A fitted model's guesses for materials that may not exist

| Formula | Space group | System | Functional | Electron affinity [eV] |
|---|---|---|---|---|
| ZnSe (zinc(II) selenide) | F-43m | (1 0 0) facet, from the bulk band edges | ML-r²SCAN | 3.6 |
| MoCd7As16 | I222 | (1 1 0) facet, from the bulk band edges | ML-HSE | 4.0 |
| Fr2TaCl6 | Fm-3m | (1 1 0) facet, from the bulk band edges | ML-r²SCAN+rVV10 | 4.1 |
| Na4MnGe2Se6 | C2 | (1 1 -1) facet, from the bulk band edges | ML-r²SCAN | 2.9 |
| BeGe3O7 | Cmcm | (1 3 1) facet, from the bulk band edges | ML-HSE | 4.6 |
| NbTeO4 | P21/c | (0 0 1) facet, from the bulk band edges | ML-r²SCAN+U | 4.0 |
| BaNi3Se4 | C2/m | (4 2 -1) facet, from the bulk band edges | ML-HSE | 4.0 |
| Cu2Hg2GeBi4Se11 | C2/m | (1 0 0) facet, from the bulk band edges | ML-HSE | 4.3 |